1. YV3O6 in C2/m, #12: ML-DFT (r2SCAN) (remark: without LO-TO splitting) highest optical phonon frequency at Γ 652 cm-1